Task: estimate the ML-r²SCAN+U result for Ba₄MnTiO₈ (space group Cmmm).
Answer: mean electron effective mass 1.95 electron masses

Task: estimate the ML-r²SCAN+rVV10 result for a-Hf–W–O–N (26.2 at.% Hf, 6.2 at.% W, 60.8 at.% O and 6.8 at.% N) (remark: a learned potential made the glass).
Answer: Young's modulus 125 GPa

Q: What does ML-r²SCAN+rVV10 give for Ag₂InSbS₄ (space group Pmn2₁)?
A: The formation energy is -0.35 eV per atom.

Task: estimate the ML-r²SCAN+rVV10 with HSE06 band edges result for R-3c AlF3(0001) on C2/c SnNb2O6(100).
Answer: valence offset (film less substrate) -6.74 eV

Task: estimate the ML-r2SCAN result for a-BiGeSiSe (atomic ratio Bi:Ge:Si:Se = 12:38:27:23) (remark: a learned potential made the glass).
Answer: static dielectric constant 19.9

Task: estimate the ML-r²SCAN with HSE06 band edges result for oxygen replacing phosphorus in chalcopyrite magnesium germanium diphosphide (remark: further charges may be stable).
Answer: transition level above valence band (+1/0) 0.62 eV

Q: What does ML-r²SCAN+rVV10 give for Cs₄RbLi₃Tb₂Np₂Se₁₁ (space group P1̄)?
A: The formation energy is -1.73 eV per atom.

Task: estimate the ML-r2SCAN result for ZnAl₂ (space group Fddd).
Answer: plasma frequency 9.76 eV

Q: What does ML-r²SCAN and r²SCAN+rVV10 give for Li₂MgTiO₄ (space group P2/m)?
A: The electronic permittivity is 4.13.

Task: estimate the ML-r²SCAN+U result for BaCaFe(PO4)2 (space group P-1) (remark: without LO-TO splitting).
Answer: highest zone-center phonon frequency 1130 cm⁻¹

Task: estimate the ML-r²SCAN+rVV10 result for single-layer ZrNCl on a ZrSiTe electrode.
Answer: unrelaxed work of separation 0.22 J/m²

Task: estimate the ML-r2SCAN result for Li₂Al₂NpS₄ (space group C2/m).
Answer: estimated band gap 0.40 eV

Q: What does ML-r2SCAN give for CaMg₅Sc₈Fe₆ (space group C2)?
A: The shear modulus is 26.6 GPa.

Q: What does ML-r²SCAN+rVV10 give for hexagonal Nb₃Se₄(112̄0) grown on trigonal Ta₂C(011̄1) (remark: this method failed a lab check)?
A: The work of separation is 1.78 J/m².

Task: estimate the ML-r2SCAN result for Hf solute in Ni at 400 K.
Answer: free energy of segregation to grain boundaries -0.91 eV

Q: What does ML-r2SCAN give for KRb₂Te₃H₃O₃F₁₂ (space group P2₁) (remark: without LO-TO splitting)?
A: The highest zone-center phonon frequency is 3582 cm⁻¹.